TiAuSc2 [P4/mmm] was studied in ML-DFT-r2SCAN, where its bulk-to-shear modulus ratio equals 2.1.
ZnInO(BO3) [Pnma] was studied in ML-r2SCAN, of the electrons alone, at long wavelengths, where its refractive index equals 1.9.
Within ML-r2SCAN+U, the (111) surface of ScCrH6 [Fm-3m] is found to have a predicted surface bandgap Eg of 1.8 eV.
Ca3Pt7Si4 [C2/m] was studied in ML-DFT-r2SCAN, where its predicted Eg (with SOC) equals 0.0 eV.
Within ML-r2SCAN, of the electrons alone, at long wavelengths, Ca2Na2As3 [C2/m] is found to have a refractive index of 2.8.
Within ML-r2SCANh, AgBe₂InS₄ [P-3, #147] is found to have a predicted smallest direct band-gap energy Eg,dir of 2.9 eV.
Within ML-r2SCAN+rVV10 shifted to the HSE06 gap, NaLiV₂Mo₂O₁₂ [P-1, #2] is found to have a birefringence value (Δn) at λ = 589 nm of 0.15.
Within ML-DFT-r2SCAN, Y₁₀Zr₂₀Al₂Ga₃Bi₅ [P-6m2, #187] is found to have a reflectivity (633 nm) of 53 %.
Within ML-r2SCAN+rVV10 shifted to the HSE06 gap, CsK₃Cd₃RhCl₁₃ [P312, #149] is found to have a long-wavelength birefringence of 0.011.
SrLa₃Cr₃RuO₁₂ [I4/mmm, #139] was studied in ML-DFT-r2SCAN, where its vibrational contribution to the free energy at 100 K equals 59 meV/atom.
CsHf2CuAg4Se7 [I-42m] was studied in ML-r2SCAN+rVV10, where its mn* parallel to the (001) plane equals 0.4 m_e.
La3Co2Pt [P4/mmm] was studied in ML-DFT-r2SCAN, where its C11 equals 111 GPa.